According to ML-r²SCAN+rVV10, Li(110) on TiO2-ended SrTiO3(001) (cubic perovskite structure) (remark: this method failed a lab check) has a work of separation (WoS) of 2.0 J m⁻².

According to ML-r²SCAN+rVV10, a film of Mo (110) on Ta-terminated TaB2 (0001) (aluminium diboride type) (remark: this method failed a lab check) has a work of separation (WoS) of 5.8 J m⁻².

At the ML-r²SCAN+rVV10 level, a film of TiN (001) on Pd-terminated PdCoO2 (0001) (delafossite type) (remark: this method failed a lab check) shows a work of separation (WoS) of 3.5 J m⁻².

At the ML-r²SCAN+rVV10 level, a film of Ir (111) on YPO4 (100) (zircon type) (remark: this method failed a lab check) shows a work of separation (WoS) of 0.8 J m⁻².